Estimates for ideal, clean interfaces

crystal  method  remark  result
cubic calcium pyrotantalate (100)/monoclinic bismuth vanadate (010)  estimated r2SCAN+rVV10  -  ideal work of separation (W_sep) 1.2 J/m^2
tin selenide (100) (Pnma)/rhombohedral KHoS2(0001)  estimated r2SCAN+rVV10  -  ideal work of separation (W_sep) 0.3 J/m^2
cubic niobium(100)/cubic iron monosilicide (100)  estimated r2SCAN+rVV10  this method failed a lab check: work of separation  ideal work of separation (W_sep) 4.4 J/m^2
nickel(001)/vanadium nitride (110) (rock salt structure) interface  estimated r2SCAN+rVV10  this method has passed no lab check, and failed one on pairs that react  separation work 4.3 J/m^2
Fd-3m ZrMo2(100) on Pm-3m AuZn(111)  estimated r2SCAN+rVV10  -  ideal work of separation (W_sep) 3.7 J/m^2
tungsten(110)/yttrium monosilicide (111) (CrB structure) interface  estimated r2SCAN+rVV10  this method has passed no lab check, and failed one on pairs that react  separation work 3.3 J/m^2
cubic yttrium monoselenide (100)/orthorhombic tantalum monoboride (010)  estimated r2SCAN+rVV10  -  ideal work of separation (W_sep) 2.3 J/m^2
hexagonal Ti2AlC(0001)/cubic CoGa(110)  estimated r2SCAN+rVV10  -  ideal work of separation (W_sep) 4.5 J/m^2
P63/mmc Cr2AlC(0001) on Pnma FeB(001)  estimated r2SCAN+rVV10  -  ideal work of separation (W_sep) 4.8 J/m^2
rhombohedral Bi3Se4(0001)/hexagonal Ta5N6(0001)  estimated r2SCAN+rVV10  -  ideal work of separation (W_sep) 2 J/m^2
Pnnm NiSb2(010) on I4/mcm Ta2Si(101)  estimated r2SCAN+rVV10  -  ideal work of separation (W_sep) 2.2 J/m^2
tetragonal tin(110)/tetragonal Ba3In2O6(001)  estimated r2SCAN+rVV10  this method failed a lab check: work of separation  ideal work of separation (W_sep) 0.8 J/m^2
orthorhombic iron diarsenide (101)/tin selenide (010) (Cmcm)  estimated r2SCAN+rVV10  -  ideal work of separation (W_sep) 1.2 J/m^2
rhombohedral strontium nitride bromide (0001)/orthorhombic iron diarsenide (010)  estimated r2SCAN+rVV10  -  ideal work of separation (W_sep) 0.4 J/m^2
tetragonal titanium aluminide (101)/cubic aluminum phosphide (110)  estimated r2SCAN+rVV10  this method failed a lab check: work of separation  ideal work of separation (W_sep) 2 J/m^2
tetragonal V3B2(201)/orthorhombic lanthanum scandate (100)  estimated r2SCAN+rVV10  this method failed a lab check: work of separation  ideal work of separation (W_sep) 2.5 J/m^2
cubic silver(110)/monoclinic barium orthotitanate (010)  estimated r2SCAN+rVV10  this method failed a lab check: work of separation  ideal work of separation (W_sep) 0.6 J/m^2
tetragonal Zr3GeO8(001)/silica(001) (I-42d)  estimated r2SCAN+rVV10  -  ideal work of separation (W_sep) 2.8 J/m^2
trigonal SrMg2Bi2(0001)/tetragonal silver indium sulfide (110)  estimated r2SCAN+rVV10  -  ideal work of separation (W_sep) 0.9 J/m^2
Pm-3m YbIn(110) on P42/n Nb3Si(100)  estimated r2SCAN+rVV10  -  ideal work of separation (W_sep) 2.3 J/m^2
tetragonal titanium aluminide (110)/hexagonal PtSn(10-10)  estimated r2SCAN+rVV10  -  ideal work of separation (W_sep) 2.4 J/m^2
tetragonal titanium hydride (101)/cubic tantalum carbide (100)  estimated r2SCAN+rVV10  -  ideal work of separation (W_sep) 2 J/m^2
cubic silver(111)/orthorhombic nickel diantimonide (110)  estimated r2SCAN+rVV10  -  ideal work of separation (W_sep) 1.8 J/m^2
orthorhombic CaAg(010)/tetragonal ruthenium dioxide (101)  estimated r2SCAN+rVV10  -  ideal work of separation (W_sep) 2.3 J/m^2